cubic TmPtSb in F-43m, #216, Ge-on-Sb substitution
functional: ML-r²SCAN with HSE06 band edges
remark: further charges may be stable; 4f levels left out
(0/1-) acceptor level above the valence band: 0.0 eV

minrecordite (CaZn(CO$_3$)$_2$), Al-on-Zn substitution
functional: ML-hybrid DFT (HSE06)
remark: further charges may be stable
(0/1-) acceptor level above the valence band: 5.4 eV

BiSiTe3 in P-31m, N on Te's site
functional: ML-r²SCAN+rVV10 with HSE06 band edges
remark: further charges may be stable
(0/1-) acceptor level above the valence band: 0.0 eV

tetragonal GePdSe$_4$ in I-4, #82, Mn-on-Ge substitution
functional: ML-r²SCAN with HSE06 band edges
remark: further charges may be stable
(0/1-) acceptor level above the valence band: 0.6 eV

triclinic Ca$_2$(Se$_2$O$_5$)(SeO$_3$) in P-1, #2, N-on-O substitution
functional: ML-r²SCAN with HSE06 band edges
remark: further charges may be stable
(0/1-) acceptor level above the valence band: 2.2 eV

monoclinic LaY$_7$O$_{12}$ in C2/c, #15, Sr-on-La substitution
functional: ML-hybrid DFT (HSE06)
remark: further charges may be stable
(0/1-) acceptor level above the valence band: 0.7 eV

orthorhombic ZnHfO$_3$ in Pnma, #62, native Hf interstitial
functional: ML-r²SCAN with HSE06 band edges
remark: further charges may be stable
(0/1-) acceptor level above the valence band: 4.8 eV

orthorhombic BaAl$_4$O$_7$ in Pmn2$_1$, #31, Co-on-O substitution
functional: ML-r²SCAN with HSE06 band edges
remark: further charges may be stable
(0/1-) acceptor level above the valence band: 4.4 eV

monoclinic ordered BeSiAs$_{0.5}$P$_{1.5}$ in C2, #5, Al-on-Si substitution
functional: ML-r²SCAN with HSE06 band edges
remark: further charges may be stable
(0/1-) acceptor level above the valence band: 0.0 eV

monoclinic Cs$_2$SI$_6$ in P2$_1$/c, #14, I monovacancy
functional: ML-r²SCAN+rVV10 with HSE06 band edges
remark: further charges may be stable
(0/1-) acceptor level above the valence band: 1.2 eV

orthorhombic ScB$_3$O$_6$ in Ibam, #72, native O interstitial
functional: ML-DD-RSH-CAM
remark: further charges may be stable
(0/1-) acceptor level above the valence band: 3.2 eV

monoclinic CuInSn$_2$SiN$_4$ in P2$_1$/c, #14, Cu monovacancy
functional: ML-DD-RSH-CAM
remark: further charges may be stable
(0/1-) acceptor level above the valence band: 0.2 eV

triclinic LaYMgO$_4$ in P1, #1, Ga-on-Mg substitution
functional: ML-r²SCAN with HSE06 band edges
remark: further charges may be stable
(0/1-) acceptor level above the valence band: 4.5 eV

triclinic RbGeF$_3$ in P-1, #2, Co-on-Ge substitution
functional: ML-hybrid DFT (HSE06)
remark: further charges may be stable
(0/1-) acceptor level above the valence band: 3.8 eV

hexagonal Zr$_2$N$_2$Se in P6$_3$/mmc, #194, N-on-Se antisite
functional: ML-DD-RSH-CAM
remark: further charges may be stable
(0/1-) acceptor level above the valence band: 0.0 eV

Zn2Si2AsP3 in C2, Li on Zn's site
functional: ML-hybrid DFT (HSE06)
remark: further charges may be stable
(0/1-) acceptor level above the valence band: 0.0 eV

tetragonal ordered CuIn$_{0.5}$Al$_{0.5}$Te$_2$ in I-4, #82, Mg-on-Al substitution
functional: ML-hybrid DFT (HSE06)
remark: further charges may be stable
(0/1-) acceptor level above the valence band: 0.0 eV

monoclinic ordered MgGa$_2$SiAs$_{3.875}$P$_{0.125}$ in Cm, #8, P monovacancy
functional: ML-hybrid DFT (HSE06)
remark: further charges may be stable
(0/1-) acceptor level above the valence band: 0.9 eV

monoclinic Li$_2$GeS$_3$ in Cc, #9, Se-on-S substitution
functional: ML-hybrid DFT (HSE06)
remark: further charges may be stable
(0/1-) acceptor level above the valence band: 3.4 eV

tetragonal AsCuInGaTe$_4$ in I-4, #82, Te monovacancy
functional: ML-DD-RSH-CAM
remark: further charges may be stable
(0/1-) acceptor level above the valence band: 0.8 eV

Cd3HgSe4 in P-43m, Se on Hg's site
functional: ML-hybrid DFT (HSE06)
remark: further charges may be stable
(0/1-) acceptor level above the valence band: 1.3 eV

Y3AcO6 in R-3, Tb on Y's site
functional: ML-r²SCAN with HSE06 band edges
remark: further charges may be stable; 4f levels left out
(0/1-) acceptor level above the valence band: 5.4 eV

trigonal BaCu$_2$GeSe$_4$ in P3$_1$21, #152, N-on-Se substitution
functional: ML-DD-RSH-CAM
remark: further charges may be stable
(0/1-) acceptor level above the valence band: 0.9 eV

rhombohedral GaS in R-3m, #166, F-on-S substitution
functional: ML-r²SCAN+rVV10 with HSE06 band edges
remark: further charges may be stable
(0/1-) acceptor level above the valence band: 1.3 eV